Rough figures, taken from calculations and perturbed at random

approximate HSE06 run on baddeleyite-type HfO2, 1NN complex of one C atom in place of a host O atom with the Sr_Hf substitutional defect finished: binding energy associated with C_O(+4) + Sr_Hf(-2) → C_O–Sr_Hf(+2) = 2.53 eV